Rough figures, taken from calculations and perturbed at random

Within approximate HSE06, C on O's site next to La on Hf's site in HfO2 [Pca21] is found to have a binding energy (Fermi level at the conduction band's bottom) of -0.71 eV.